compound  space group  functional  effective mass of electrons [mₑ]
Al3SiBC4  R3m, #160  ML-r2SCAN meta-GGA  0.40